Estimates, from a fitted model

ML-estimated heat conductivity [W/(m K)]
As3FeLa | 1.88
AlAsTe3 | 0.91
AgI2K | 0.409
As7Cd3Ge3In | 2.85
B0.95Al0.05P | 153
Cs3Ho3O12S2 | 1.29
ZnSnP0.46As1.54 | 2.80
CaEuN2 | 6.1
Ba3Ge2S4Te6V2 | 0.67
As4Ba2Ca3 | 1.32
KS3Ta | 1.25
As2BaO4 | 1.79
MnSnAs2 | 8.4
As2HgSn | 2.86
Cu0.68Ag0.3InTe1.75Se0.25 | 1.17
CaO2Zn | 4.69